This document contains no calculations or measurements, only machine-learned estimates of what each named method would give. Some random noise has been added.

For Ca(111) on FeB-type TiSi(210) with F at 1.64 monolayer coverage between them (remark: this method has passed no lab check, and failed one on pairs that react), surrogate r2SCAN+rVV10 gives the relaxed work of separation (cost per unit area of detaching the film, with the impurity on the more favourable face) as about 1.40 J/m2.
Density functional theory with surrogate r2SCAN+rVV10 puts the relaxed work of adhesion for the Ni(001)/lithium niobate-type LiTaO3(11-20) stack with 8.6e14 atoms/cm² of F between the layers (remark: this method failed a lab check: a work of adhesion's change between two substrates) at 1.92 J/m2.
The predicted relaxed work of separation (impurity left on the energetically preferred surface) for the Au(111)/Pt-ended PtCoO2(0001) (delafossite structure) interface with 8.3 N atoms per square nanometre (remark: not checked against measurements), using surrogate r2SCAN, is about 0.12 J/m2.
The value we adopt for the surrogate r2SCAN impurity-modified work of separation of Sn(100) bonded to TaN(10-10) (tungsten carbide structure) with an amount of Cr equivalent to 1/2 ML in between (remark: not checked against measurements) is 1.53 J/m2.
Evaluating the film-substrate work of separation (including relaxation, with the impurity remaining on the surface where it is more stable) for Ir(111) in contact with OsO2(110) (rutile structure) across an interface containing 10.0 atoms of S per square nanometre (remark: not checked against measurements) with surrogate r2SCAN gives 0.81 J/m2.
Estimated interfacial work of separation (both surfaces relaxed, impurity retained by the one that binds it more strongly) for Ta-ended TaN(10-12) (tungsten carbide structure) covered first with H at a dose of 1.3e15 cm^-2 and then with W(110) (remark: not checked against measurements) (surrogate r2SCAN): 2.6 J/m².
